Learned estimates of DFT results for possibly hypothetical materials (not first-principles results):

[ML-r2SCAN] AlFe12Cu3C2 (Cm): ΔHf = 0.1 eV per atom
[ML-r²SCAN+U+rVV10] Sn2Bi2NiHf3O12 (#7): ΔHf = -2.5 eV per atom
[ML-r2SCAN] AuCl (#138): ΔHf = -0.3 eV per atom
[ML-r2SCAN] Sm3Y3Th3Ge7 (P-4): ΔHf = -0.9 eV per atom